Neural-network predictions for real and hypothetical materials (not simulated directly):

[ML-r2SCAN meta-GGA] ZrWCP (P-6m2): wavelength of the reflectance dip = 454 nm
[ML-r2SCAN meta-GGA] Mg₃NiIr₂Al₃ (P6̄2m): wavelength of the reflectance dip = 435 nm
[ML-r2SCAN meta-GGA] PtRhAu₂ (I4̄m2): wavelength of the reflectance dip = 479 nm
[ML-r2SCAN meta-GGA] ZrNiGe₅ (P4/mmm): wavelength of the reflectance dip = 465 nm
[ML-r2SCAN meta-GGA] Y₂BiAs (Cmcm): wavelength of the reflectance dip = 557 nm
[ML-r²SCAN+rVV10] Mg₇ScCd₇Te₁₆ (P4̄m2): wavelength of the reflectance dip = 600 nm
[ML-r2SCAN meta-GGA] Ca₃Ag₄Sn₄ (I4̄3m): wavelength of the reflectance dip = 497 nm
[ML-r2SCAN meta-GGA] CeFeCo (Imma): wavelength of the reflectance dip = 492 nm
[ML-r2SCAN meta-GGA] ZrCrGa₆Co₂Ni₄ (P4/nmm): wavelength of the reflectance dip = 462 nm
[ML-r2SCAN meta-GGA] Sc₄PdCu₃ (P4/mmm): wavelength of the reflectance dip = 452 nm
[ML-r2SCAN meta-GGA] TiAlSi (Amm2): wavelength of the reflectance dip = 507 nm
[ML-r2SCAN meta-GGA] MgAuGa2 (Cmcm): wavelength of the reflectance dip = 621 nm